A fitted model's guesses for materials that may not exist (not first-principles results).

Formula, Functional, Free energy of segregation to grain boundaries [eV]
Sr solute in Ir at 400 K, ML-r2SCAN meta-GGA, -2.28
Zn in W at 600 K, ML-r2SCAN meta-GGA, -0.91
As solute in Cu at 800 K, ML-r2SCAN meta-GGA, -0.58
F solute in Al at 850 K, ML-r2SCAN meta-GGA, -0.72